| formula | space group | case | theory | remark | transition level ε(0/1-) measured from the VBM [eV] |
|---|---|---|---|---|---|
| orthorhombic SSn | Pnma | Al-on-Sn substitution | ML-HSE06 | further charges may be stable | 0.85 |